Source of all values: a machine-learned model estimating the named method's output, not calculations or measurements. Some random noise has been added.

Estimated total neutral-cluster binding energy for a dopant-vacancy complex of composition S2Se2V in diamond-cubic Ge (Fd-3m) (surrogate HSE): 8.8 eV.
In this work, the binding energy of the complex (positive means attraction) for neutral pair from neutral constituents for a substitutional N dopant complexed with a Fe interstitial (N<sub>Si</sub>–Fe<sub>i</sub>) in Si at the surrogate HSE level is 1.68 eV.
The surrogate HSE number for the pair binding energy (neutral defects, positive means attraction) of the oxygen interstitial neighboring a substitutional carbon impurity at the arsenic site (O_i–C_As) in CuAu-type As2GaIn (alloy with ordered site occupancy) is 0.5 eV.
When a dopant-vacancy complex of composition Bi3BV in diamond-cubic Ge (Fd-3m) is treated with surrogate HSE, the vacancy-dopant cluster binding energy (amount by which the neutral cluster lies below all its isolated neutral parts) is 5.12 eV.
Within surrogate HSE, the association energy (> 0 is attractive) for neutral pair from neutral constituents for a copper-for-hafnium substitution next to a tellurium-for-oxygen substitution (Cu_Hf–Te_O) in monoclinic HfO2 (P21/c) comes to about 4.0 eV.
With the surrogate r²SCAN functional, the relaxed work of adhesion for rock salt-type TaN(001) coated with Na(110), with boron at a dose of 7.8e14 cm^-2 at the boundary (remark: not checked against measurements) works out to 1.6 J/m2.
The surrogate r²SCAN functional places the interface segregation energy for an interstitial molybdenum atom at the interface of a-Al₂Ti₂O₇ on Si(001) (remark: an idealized interface; a learned potential made the glass) at 0.4 eV.
In the case of the zinc-tungsten pair (Zn_Si–W_i) in diamond cubic Si (Fd-3m), the association energy for neutral defects (positive if bound) from surrogate HSE is 2.23 eV.
With surrogate r2SCAN+rVV10, the relaxed interfacial work of separation for the Co(0001)/ZrSiO₄(100) interface after the addition of 0.40 ML of magnesium (remark: this method failed a lab check: a work of adhesion's change between two substrates) is 0.87 J/m2.
Checked the surrogate HSE binding energy (positive if they attract) (between neutral defects) for substitutional Pd on the Si site adjacent to interstitial Al in zinc-blende Si0.5Ge0.5 (ordered mixed crystal) and got 2.4 eV.
[surrogate HSE] The binding energy (positive if they attract) (between neutral defects) for a pair made of an As dopant on a La site and a Bi dopant on a La site in A-lanthanum oxide is 0.8 eV.
